Estimates for ideal, clean interfaces

With estimated r2SCAN+rVV10, we obtain for a B2 VTc(110)/tetragonal Ba3SiO5(112) stack (remark: this method failed a lab check: work of separation) a work of separation of 0.5 J/m^2.